Compound & Symmetry & Case & Functional & Remark & Result \\
\hline
Ga2Mg3Ru4Al & No. 3 & - & ML-r2SCAN & - & plasma energy 3.15 eV \\
MgNi4Si6 & No. 121 & - & ML-r2SCAN & - & estimated VBM–CBM gap 0.00 eV \\
GdSeCl & No. 59 & (001) surface plane & ML-r2SCAN & - & valence band maximum below the vacuum level 6.71 eV \\
Sr3CaAs2Se5S2 & No. 190 & (30-31) surface plane & ML-r2SCAN+rVV10 & - & valence band maximum below the vacuum level 4.75 eV \\
glassy W18Ge27Te34Se21 (at.%) & - & - & ML-r2SCAN & a learned potential made the glass & static relative permittivity 18.0 \\
Os5Ga2Si6 & No. 98 & - & ML-r2SCAN+rVV10 & - & mh 0.58 mₑ \\
amorphous Al74N26 at 2.355 g/cm³ & - & - & ML-r2SCAN+rVV10 & a learned potential made the glass & energy of formation from the elements -0.50 eV atom⁻¹ \\
ZrRh3(111) [Pm-3m]/Ta3S2(010) [Aem2] junction & - & - & ML-r2SCAN+rVV10 & this method failed a lab check & work per unit area to separate the interface into two free surfaces 1.79 J/m² \\
RbSc2Zr4As3Te6 & No. 47 & - & ML-r2SCAN & - & ΔEf -1.30 eV atom⁻¹ \\
Mg6B8Mo2O7 & No. 160 & (0001) surface plane & ML-r2SCAN & - & WF 4.38 eV \\
La2CuAu3 & Fmmm & - & ML-r2SCAN & - & estimated VBM–CBM gap 0.00 eV \\
Ge/In0.4375Ga0.5625As0.125P0.875 interface, strained to Si (001) & - & - & ML-HSE06 + SOC & this method failed a lab check & CBO (In0.4375Ga0.5625As0.125P0.875 − Ge) 0.01 eV \\